Estimated by a model fitted to DFT

1. R-3m Ti5Al2C3(0001) on Cmcm ZrSi(010): estimated r2SCAN+rVV10 work of separation 4.1 J/m2
2. Co3O4 (100) grown on Ba2SnO4 (001): estimated r2SCAN+rVV10 work of separation 1.7 J/m2
3. PdGa (100) grown on Cu2ZnSnS4 (001): estimated r2SCAN+rVV10 (remark: this method failed a lab check: work of separation) work of separation 1.1 J/m2
4. Pd7Se4 (010) grown on Cu3Al (001): estimated r2SCAN+rVV10 work of separation 2.5 J/m2
5. Mg(0001) on SrMoO4(112) (scheelite structure): estimated r2SCAN+rVV10 (remark: this method failed a lab check: a work of adhesion's change between two substrates) work of separation 0.7 J/m2
6. Zn(0001) on MgCO3(10−14) (calcite structure): estimated r2SCAN+rVV10 (remark: this method failed a lab check: a work of adhesion's change between two substrates) work of separation 0.3 J/m2
7. Sn (100) grown on Ba3P2O8 (0001): estimated r2SCAN+rVV10 (remark: this method failed a lab check: work of separation) work of separation 0.3 J/m2
8. Cu2CdGeTe4 (110) grown on BaZrO3 (110): estimated r2SCAN+rVV10 work of separation 0.9 J/m2
9. TiN (100) grown on Pt2Si3 (0001): estimated r2SCAN+rVV10 work of separation 1.5 J/m2
10. Os(0001) on VB(101) (CrB structure): estimated r2SCAN+rVV10 (remark: this method has passed no lab check, and failed one on pairs that react) work of separation 4.7 J/m2
11. P4/mbm Mo3B2(201) on P4/mmm FePd(001): estimated r2SCAN+rVV10 work of separation 5.3 J/m2
12. BiI3 (0001) grown on Ar (111): estimated r2SCAN+rVV10 work of separation 0.1 J/m2
13. I4/mcm Ta5Si3(101) on Cmc21 Ge2ON2(100): estimated r2SCAN+rVV10 (remark: this method failed a lab check: work of separation) work of separation 3.6 J/m2
14. YbHg (111) grown on CaHCl (001): estimated r2SCAN+rVV10 (remark: this method failed a lab check: work of separation) work of separation 0.4 J/m2
15. Bi2Te2Se (0001) grown on ZnTe (111)B: estimated r2SCAN+rVV10 work of separation 0.3 J/m2
16. Ti (0001) grown on NdCd (100): estimated r2SCAN+rVV10 work of separation 2.8 J/m2